# Machine-learning estimates for possibly hypothetical materials (not first-principles results)

[ML-r2SCAN+rVV10] cubic KMnF3(110)/rhombohedral BaSnF6(11-20) (remark: this method failed a lab check): work of separation = 0.84 J/m^2
[ML-r2SCAN+rVV10] rhombohedral GeTe(11-20)/rhombohedral InF3(01-12) (remark: this method failed a lab check): work of separation = 0.50 J/m^2
[ML-r2SCAN+rVV10] rhombohedral CsICl2(01-12)/cubic LuMg(100) (remark: this method failed a lab check): work of separation = 2.96 J/m^2
[ML-r2SCAN+rVV10] trigonal Hf2N2S(0001)/rhombohedral InF3(0001) (remark: this method failed a lab check): work of separation = 1.27 J/m^2
[ML-r2SCAN+rVV10] trigonal Ta2C(10-10)/orthorhombic MoP2(111) (remark: this method failed a lab check): work of separation = 4.36 J/m^2
[ML-r2SCAN+rVV10] monoclinic PbTi3O7(001)/M'-type GdTaO4(010) (remark: this method failed a lab check): work of separation = 1.17 J/m^2
[ML-r2SCAN+rVV10] cubic SrZrO3(100)/cubic BaTe(100) (remark: this method failed a lab check): work of separation = 0.75 J/m^2
[ML-r2SCAN+rVV10] fcc Cu(111)/cubic Cu3NbS4(110), lattice match 2 (remark: this method failed a lab check): work of separation = 1.29 J/m^2
[ML-r2SCAN+rVV10] cubic NiAl(110)/cubic CdTe(110) (remark: this method failed a lab check): work of separation = 0.97 J/m^2
[ML-r2SCAN+rVV10] TiO2(110) [P4_2/mnm]/WC-type ZrTe(10-11) (remark: this method failed a lab check): work of separation = 2.21 J/m^2
[ML-r2SCAN+rVV10] bixbyite Lu2O3(110)/rhombohedral Ge4As2Te7(0001) (remark: this method failed a lab check): work of separation = 0.41 J/m^2
[ML-r2SCAN+rVV10] cubic NaCl(100)/cubic spinel ZnAl2S4(100) (remark: this method failed a lab check): work of separation = 0.25 J/m^2
[ML-r2SCAN+rVV10] tetragonal PdSe(001)/orthorhombic Zr3AlN(001) (remark: this method failed a lab check): work of separation = 3.25 J/m^2
[ML-r2SCAN+rVV10] Pm-3m Ba3SnO(100) on P21/m HfTe3(001) (remark: this method failed a lab check): work of separation = 1.33 J/m^2
[ML-r2SCAN+rVV10] cubic ScSb(100)/6H SiC(0001)B (remark: this method failed a lab check): work of separation = 2.35 J/m^2
[ML-r2SCAN+rVV10] R-3m NaTlO2(10-14) on P4/mbm Mo3B2(100) (remark: this method failed a lab check): work of separation = 3.38 J/m^2